Formula, Space group, Method, Result
BaBiOF3, P4/nmm, "ML-r2SCAN, quasi-harmonic to first order", mean linear thermal expansion at 300 K by r2SCAN 20.8 10⁻⁶/K
orthorhombic H14Ir9Pd7, Pmmn, ML-r²SCAN, mean linear thermal expansion at 300 K 9.0 ppm/K
orthorhombic TiGa2B4, Cmmm, ML-r²SCAN, mean linear thermal expansion at 300 K 11.3 ppm/K
Eu3InN, Pm-3m, ML-r²SCAN, mean linear thermal expansion at 300 K 12.9 ppm/K
Mg6Ni9Pd5, P2/m, "ML-r2SCAN, quasi-harmonic to first order", mean linear thermal expansion at 300 K by r2SCAN 13.7 10⁻⁶/K
rhombohedral Ag3Te, R-3c, ML-r²SCAN, mean linear thermal expansion at 300 K 26.7 ppm/K
hexagonal Ga4SeS3, P63/mmc, ML-r²SCAN, mean linear thermal expansion at 300 K 9.9 ppm/K
orthorhombic Fe5Co4Tc5B4, C2221, ML-r²SCAN, mean linear thermal expansion at 300 K 8.5 ppm/K